Surrogate-model predictions

According to ML-r2SCAN+rVV10, P63/mcm Ti5Si3(10-10) on I4/mmm In(101) has a separation work of 2.7 J/m2.

According to ML-r2SCAN+rVV10, the LaCuO<sub>3</sub>(01-12)/Pd<sub>4</sub>S(110) interface has a separation work of 2.6 J/m2.

At the ML-r2SCAN+rVV10 level, the PrPt<sub>2</sub>(100)/NdTe(100) interface shows a separation work of 1.8 J/m2.

At the ML-r2SCAN+rVV10 level, the Mg<sub>4</sub>Ta<sub>2</sub>O<sub>9</sub>(0001)/Li<sub>3</sub>As(10-10) interface shows a separation work of 1.1 J/m2.